## Hg2Sc3N (No. 213)
ML-r²SCAN results
interband contribution to ε2 at 1 eV: 25

## YbAl7PoIr7 (No. 221)
ML-r²SCAN results
interband contribution to ε2 at 2 eV: 16

## Mg3MoO2N2 (P63/mmc)
ML-r²SCAN shifted to the HSE06 gap results
refractive-index anisotropy at 589 nm: 1.1

## IrNi2Ti6 (No. 148)
ML-r²SCAN results
cohesive energy per atom: 5.3 eV atom⁻¹